Estimates from a network trained on simulations for materials that may not exist (not first-principles results)

| formula | theory | remark | adhesion work (no more than twice the surface energy of the metal) [J/m^2] |
|---|---|---|---|
| Tl(0001) on KCl(110) (rock salt structure) | ML-r²SCAN+rVV10 | this method failed a lab check | 0.287 |